Te0.34Ga0.28Se0.26Sb0.12 glass was studied in ML-r2SCAN with HSE06's shift (remark: a learned potential made the glass; this method failed a lab check), where its estimated Tauc gap equals 1.08 eV.

Within ML-r2SCAN with HSE06's shift, amorphous B72Si28 oxide (remark: a learned potential made the glass; this method failed a lab check) is found to have an estimated Tauc gap of 8.08 eV.

Within ML-r2SCAN with HSE06's shift, Se0.34As0.23Te0.22B0.21 glass (remark: a learned potential made the glass; this method failed a lab check) is found to have an estimated Tauc gap of 1.35 eV.

Within ML-r2SCAN with HSE06's shift, amorphous Si45Al43Ti12 oxide (remark: a learned potential made the glass; this method failed a lab check) is found to have an estimated Tauc gap of 4.44 eV.

strontium lanthanum oxynitride glass (Sr0.93La0.07O0.517N0.345) was studied in ML-r2SCAN with HSE06's shift (remark: a learned potential made the glass; this method failed a lab check), where its estimated Tauc gap equals 2.29 eV.

Within ML-r2SCAN with HSE06's shift, Nb0.67Te0.3Hf0.03Ox glass (remark: a learned potential made the glass; this method failed a lab check) is found to have an estimated Tauc gap of 3.84 eV.

Within ML-r2SCAN with HSE06's shift, amorphous Zr84Hf16 oxide (remark: a learned potential made the glass; this method failed a lab check) is found to have an estimated Tauc gap of 5.08 eV.

Within ML-r2SCAN with HSE06's shift, silicon strontium lanthanum oxynitride glass (Si0.64Sr0.18La0.18O0.812N0.612) (remark: a learned potential made the glass; this method failed a lab check) is found to have an estimated Tauc gap of 4.56 eV.

Within ML-r2SCAN with HSE06's shift, Te0.48Se0.28Si0.24 glass (remark: a learned potential made the glass; this method failed a lab check) is found to have an estimated Tauc gap of 1.12 eV.

ZrSiTiOx glass (Zr:Si:Ti = 49:41:10) was studied in ML-r2SCAN with HSE06's shift (remark: a learned potential made the glass; this method failed a lab check), where its estimated Tauc gap equals 4.69 eV.

amorphous N35Ga35Al30 oxide was studied in ML-r2SCAN with HSE06's shift (remark: a learned potential made the glass; this method failed a lab check), where its estimated Tauc gap equals 4.44 eV.

Ge0.56Te0.34Se0.1 glass was studied in ML-r2SCAN with HSE06's shift (remark: a learned potential made the glass; this method failed a lab check), where its estimated Tauc gap equals 0.37 eV.

Ti0.45Hf0.35Al0.2Ox glass was studied in ML-r2SCAN with HSE06's shift (remark: a learned potential made the glass; this method failed a lab check), where its estimated Tauc gap equals 4.22 eV.

Within ML-r2SCAN with HSE06's shift, Ge0.43As0.31S0.26 glass (remark: a learned potential made the glass; this method failed a lab check) is found to have an estimated Tauc gap of 0.67 eV.

Sn0.57Zr0.28Ta0.15Ox glass was studied in ML-r2SCAN with HSE06's shift (remark: a learned potential made the glass; this method failed a lab check), where its estimated Tauc gap equals 3.70 eV.

amorphous Zr67Si14Hf11Ta8 oxide was studied in ML-r2SCAN with HSE06's shift (remark: a learned potential made the glass; this method failed a lab check), where its estimated Tauc gap equals 5.12 eV.

Within ML-r2SCAN with HSE06's shift, Te0.42Nb0.39Ti0.19Ox glass (remark: a learned potential made the glass; this method failed a lab check) is found to have an estimated Tauc gap of 3.71 eV.

Mg0.5Ta0.5Ox glass was studied in ML-r2SCAN with HSE06's shift (remark: a learned potential made the glass; this method failed a lab check), where its estimated Tauc gap equals 4.94 eV.

Within ML-r2SCAN with HSE06's shift, amorphous Ge11Si12As6Se71 (remark: a learned potential made the glass; this method failed a lab check) is found to have an estimated Tauc gap of 1.81 eV.

Within ML-r2SCAN with HSE06's shift, Te0.65Sc0.35 glass (remark: a learned potential made the glass; this method failed a lab check) is found to have an estimated Tauc gap of 1.40 eV.

Within ML-r2SCAN with HSE06's shift, amorphous Sb12Zr44In40Se4 (remark: a learned potential made the glass; this method failed a lab check) is found to have an estimated Tauc gap of 1.99 eV.

Within ML-r2SCAN with HSE06's shift, S0.77P0.17Sb0.06 glass (remark: a learned potential made the glass; this method failed a lab check) is found to have an estimated Tauc gap of 2.30 eV.

Within ML-r2SCAN with HSE06's shift, In0.57Si0.27W0.16Ox glass (remark: a learned potential made the glass; this method failed a lab check) is found to have an estimated Tauc gap of 3.83 eV.

Within ML-r2SCAN with HSE06's shift, silicon lanthanum yttrium boron oxynitride glass (Si0.69La0.16Y0.1B0.05O1.342N0.335) (remark: a learned potential made the glass; this method failed a lab check) is found to have an estimated Tauc gap of 5.35 eV.